Estimates from a network trained on simulations for known or invented materials (not simulated directly).

Y5Os2O12 [C2/m]
functional: ML-r2SCAN shifted to the HSE06 gap
onset of direct absorption at 1 per μm: 1.63 eV

B2H6ICuN7 [P63/mmc]
functional: ML-r2SCAN+rVV10 shifted to the HSE06 gap
onset of direct absorption at 1 per μm: 2.37 eV

Cs4 Pt1 Se1 [#123]
functional: ML-r2SCAN shifted to the HSE06 gap + spin-orbit coupling
onset of direct absorption at 1 per μm: 2.16 eV

In1 La1 Sr2 Te4 [#10]
functional: ML-r2SCAN+rVV10 shifted to the HSE06 gap
onset of direct absorption at 1 per μm: 1.58 eV

Ir1 Mo1 O6 Sr1 [#143]
functional: ML-r2SCAN shifted to the HSE06 gap
onset of direct absorption at 1 per μm: 1.66 eV

Co1 N3 Ni2 O24 P6 [#1]
functional: ML-r2SCAN+U shifted to the HSE06 gap
onset of direct absorption at 1 per μm: 2.30 eV

Ba2 Cs1 F8 Mo1 [#2]
functional: ML-r2SCAN+U shifted to the HSE06 gap
onset of direct absorption at 1 per μm: 6.02 eV

ordered SnSe1.5S0.5 [#166]
functional: ML-r2SCAN+rVV10 shifted to the HSE06 gap
onset of direct absorption at 1 per μm: 1.87 eV